Estimates, from a fitted model

Per our discussion, BaTi4Cu3O12 has an ML-estimated high-frequency dielectric constant of 6.0. The ML-estimated optical dielectric constant of LuNb3O9, for what it's worth, is 6.6. The ML-estimated high-frequency dielectric constant of Zn2Si is close to 17.5.